Estimates, from a fitted model

Columns: ML-estimated band gap energy [eV]; ML-estimated formation enthalpy [eV/atom]; ML-estimated polycrystalline bulk modulus [GPa]; ML-estimated high-frequency dielectric constant; ML-estimated volume per atom V₀ [Å³]
InSb₂Se₄Cl: 1.37 -0.47 28.9 11.0 27
Cs3EuGe3H2O10: 3.34 -2.11 43.1 2.83 17.4
CrZnO₂: 2.52 -1.91 142 4.82 11.0
Cd₀.₉Hg₀.₁HBr: 3.25 -0.50 19.2 4.23 22
B₀.₉Zn₀.₁N: 4.91 -1.20 203 3.88 8.8
In₀.₂Ga₀.₈P: 2.24 -0.48 82 9.1 21
Ti₀.₉₄Sn₀.₀₆Ag₈S₆: 1.14 -0.36 55 7.8 19.8
Zn₀.₉₅Mn₀.₀₅Te: 2.30 -0.58 49.5 7.4 28
Ag2ZnSn0.31Ge0.69S4: 2.30 -0.48 60 6.0 22
Ho₂EuS₄ (#62): 1.82 -2.40 71 6.2 24
AgK₂SbSe₄ (#121): 1.57 -0.68 18.6 5.9 30
Ge0.9Si0.1Se: 1.28 -0.29 32.6 11.6 24
InNaRb₂Cl₆: 4.65 -1.95 21.2 2.66 28
Ba₀.₄₁Cu₁.₅₉O: 2.03 -1.12 60 5.9 16.1
Tb2Te0.98S0.02O2: 2.13 -3.26 90 6.3 19.3
LiGe2As3: 1.02 -0.22 51 11.5 23
Ge0.48Sn0.52Sb2Te4: 0.38 -0.19 34.1 45.8 31
AlInCdS₄: 3.23 -0.98 41.1 4.93 24
Er₀.₈Ga₀.₂FeO₃: 2.09 -2.71 181 4.83 11.3
BeO₂: 6.61 -1.84 156 2.80 8.0
W₃Fe₂O₁₂: 2.43 -2.00 63 3.93 15.7
Sr₄V₂Se₆O₂₀.₉S₀.₁: 2.85 -1.96 47.8 3.43 14.9
Tl2CdSi2Se4S2: 2.17 -0.61 25.0 6.4 27
Rb₂As₄O₁₁: 4.16 -1.64 64 2.94 14.5
RbGa0.5In4.5S6: 2.30 -0.84 29.7 5.8 26
MoGd₂Sm₆S₆O₉: 1.92 -3.05 107 5.8 17.0
BaCaSnSe4: 2.10 -1.49 28.9 5.5 31
Ge0.1Pb0.9Se0.91S0.09: 0.29 -0.47 48.2 20.0 28
ZnP: 1.25 -0.30 80 12.5 17.5
BaTe₂Se₂: 1.06 -0.97 27.5 9.1 32
BaY₂Ni₀.₂₅Mg₀.₇₅O₅ (#71): 3.46 -3.42 132 3.93 13.8
Ba₁.₉₈Sn₁.₀₂O₄: 3.86 -2.72 121 4.03 16.2